crystal; symmetry; system; method; E_vac − E_VBM [eV]
YTaO4; Cmc21, orthorhombic; (010) slab; ML-r²SCAN; 7.15